1. SrNi4Si6 (space group No. 121): ML-DFT (r2SCAN) formation energy per atom -0.31 eV atom⁻¹
2. LiMg2Si4As7 (space group No. 4): ML-DFT (r2SCAN) lattice contribution to the thermal conductivity at room temperature (directional average, single isotope per element, r2SCAN + BTE) 8.7 W/m-K
3. AcIClBr (space group No. 160): ML-hybrid DFT (HSE06) predicted band-gap energy 4.78 eV
4. Yb4Ni2C5 (space group No. 25): ML-DFT (r2SCAN) formation energy per atom -0.33 eV atom⁻¹
5. PbRe/a-Al2O3 stack: ML-DFT (r2SCAN) (remark: a learned potential made the glass; this method failed a lab check) EWF 4.14 eV
6. Pb4I7Br (space group No. 156): ML-r2SCAN+rVV10 formation energy per atom -0.73 eV atom⁻¹
7. Mg6AuGa2 (space group P-62m): ML-PBEsol with spin–orbit coupling intrinsic resistivity at 300 K 15.5 uOhm cm
8. HfPd3/InGaAs2(001) Schottky contact: ML-r2SCAN with HSE06 band edges (remark: this method failed a lab check) E_c − E_F at the interface 0.02 eV
9. Ti2NiRuSb2 (space group No. 122): ML-hybrid DFT (HSE06) predicted band-gap energy 0.87 eV
10. NbI4 (space group C2/m), (001) surface: ML-r2SCAN+rVV10 ionisation energy 5.85 eV
11. Be(0001)–orthorhombic perovskite-structured LaGaO3(120) interface: ML-r2SCAN+rVV10 (remark: this method failed a lab check) separation work 1.39 J/m^2
12. LaSbO (space group No. 12): ML-DFT (r2SCAN) formation energy per atom -2.48 eV atom⁻¹
13. non-crystalline Ta15.7Ge10.8Zr4.3O69.3: ML-r2SCAN+rVV10 (remark: a learned potential made the glass) elastic modulus (E) 81 GPa
14. LaGa2/InAs(100) Schottky contact: ML-DFT (r2SCAN) interface energy E_int -0.27 J/m^2
15. Ta3RuB5(31-42) surface (space group No. 155): ML-DFT (r2SCAN) surface energy per unit area 2.51 J/m^2
16. Lu3Si5/AlP(001) Schottky contact: ML-DFT (r2SCAN) interface energy E_int 0.30 J/m^2
17. β-(Al0.75Ga0.25)2O3/β-(Al0.625Ga0.375)2O3 heterojunction, coherently strained to (010)-oriented β-Ga2O3: an ML model of a dielectric-dependent hybrid with spin–orbit coupling (remark: this method failed a lab check) E_c(second layer) - E_c(first layer) -0.17 eV
18. Ce4AgSb4Au3 (space group No. 149): ML-r2SCAN, quasi-harmonic to first order mean linear thermal expansion coefficient at room temperature from r2SCAN 13.5 ppm/°C
19. RbSc3GaW3O14 (space group P-3m1): ML-r2SCAN+U electron effective mass 3.3 m_e
20. K2(NO2)(NO3) (space group No. 2): ML-hybrid DFT (HSE06) electronic contribution to the dielectric constant 2.12
21. Lu3In5O12(110) surface (space group No. 230): ML-DFT (r2SCAN) ionisation energy 5.66 eV
22. Cu4Ni3Ag9 (space group No. 217): ML-DFT (r2SCAN) G 39.1 GPa
23. cesium stannate(310) surface (space group No. 36): ML-DFT (r2SCAN) surface energy per unit area 0.38 J/m^2
24. AgTi6Ta3O20 (space group No. 5): ML-hybrid DFT (HSE06) electronic contribution to the dielectric constant 4.96
25. non-crystalline Zr18.2Ta8.9Ba7.2O65.8: ML-r2SCAN+rVV10 (remark: a learned potential made the glass) elastic modulus (E) 92 GPa
26. Mg3Cu8Sn (space group No. 160): ML-DFT (r2SCAN) compression modulus 110 GPa
27. indium orthotantalate (space group No. 13), V(In) migration, ion charge: 3, path: the easiest: ML-HSE06 on a learned potential's paths migration energy ΔE_m 2.35 eV
28. Mg3HfPd4 (space group No. 139): ML-DFT (r2SCAN) compression modulus 116 GPa
29. Rb3GaF6 (space group P21/c): ML-DFT (r2SCAN) static relative permittivity 6.9
30. non-crystalline hafnium-nitrogen (51 at.% Hf and 49 at.% N, density 2.821 g/cm³): ML-r2SCAN+rVV10 (remark: a learned potential made the glass) elastic modulus (E) 261 GPa
31. MgF2(110) on top of cubic GeTe(111): ML-r2SCAN+rVV10 with HSE06 band edges E_v(film) - E_v(substrate) -6.91 eV
32. LaGaO3/La0.5Bi0.5LuO3 heterojunction, coherently strained to (001)-oriented CaZr0.75Ti0.25O3: an ML model of a dielectric-dependent hybrid with spin–orbit coupling (remark: this method failed a lab check) E_c(second layer) - E_c(first layer) -0.60 eV